Surrogate-model predictions for possibly hypothetical materials.

TiLa2O4Te [Pbcm] by ML-r2SCAN -> phonon free energy at 200 K 35.1 meV per atom
CeTlCl6 [P-31c] by ML-r2SCAN+U+rVV10 -> paramagnetic Curie–Weiss temperature -4 K